# Values estimated by a neural network for possibly hypothetical materials

Calculations on Zr2Co5AlB2 (P4/mbm) with ML-r2SCAN yield a plasma frequency of 2.73 eV.
With ML-r2SCAN, we obtain for La3Ca3Pd4 (Amm2) a plasma frequency of 2.21 eV.
Calculations on Sr4Ti4O11 (Amm2) with ML-r²SCAN+U yield a plasma frequency of 1.92 eV.
With ML-r2SCAN, we obtain for CsInSb4 (I-4m2) a plasma frequency of 1.01 eV.
Calculations on Cr4GaZn (P4/mmm) with ML-r2SCAN yield a plasma frequency of 2.10 eV.
With ML-r2SCAN, we obtain for Zr3MnIr2 (P4/mmm) a plasma frequency of 4.32 eV.
With ML-r2SCAN, we obtain for Ag3Ga2Al2 (C2/m) a plasma frequency of 6.79 eV.
With ML-r2SCAN, we obtain for Mg2In11Ag3Sn3 (P4/mmm) a plasma frequency of 5.87 eV.
Calculations on CaDyTh3Zn17Cu15 (P2/m) with ML-r²SCAN, from the Fermi surface yield a mean plasma frequency of 3.72 eV.
With ML-r2SCAN, we obtain for La2Pd9In (Cmmm) a plasma frequency of 3.32 eV.
Calculations on Li2Co5B4 (Cmcm) with ML-r2SCAN yield a plasma frequency of 2.45 eV.
With ML-r2SCAN, we obtain for Mg2Be4PtSb3 (P-4m2) a plasma frequency of 3.72 eV.
Calculations on Y2Ni3PtGe4 (P-4m2) with ML-r2SCAN yield a plasma frequency of 4.76 eV.
Calculations on ZrI2Cl (Cmcm) with ML-r²SCAN+rVV10 yield a plasma frequency of 1.19 eV.
Calculations on ScAlGaIn (Pmmm) with ML-r2SCAN yield a plasma frequency of 6.20 eV.
With ML-r2SCAN, we obtain for Sc4ZrCo5 (P4/mmm) a plasma frequency of 3.86 eV.
Calculations on Ca9MgZn2In4Ga2 (Cmm2) with ML-r2SCAN yield a plasma frequency of 3.60 eV.
With ML-r2SCAN, we obtain for Cs2RbHgF6 (Fm-3m) a plasma frequency of 0.79 eV.
Calculations on ZrNi3B4Rh (C2/m) with ML-r2SCAN yield a plasma frequency of 3.34 eV.
With ML-r2SCAN, we obtain for VNi4Pd (C2/m) a plasma frequency of 3.48 eV.
With ML-r2SCAN, we obtain for Sc3Au2In3 (P-62m) a plasma frequency of 4.03 eV.
With ML-r2SCAN, we obtain for HfRu8Si7 (Pm-3m) a plasma frequency of 4.08 eV.
With ML-r2SCAN, we obtain for CrGeOF2 (P4/mmm) a plasma frequency of 2.96 eV.
With ML-r2SCAN, we obtain for Ba5Zn2Al3Na (P-6m2) a plasma frequency of 1.93 eV.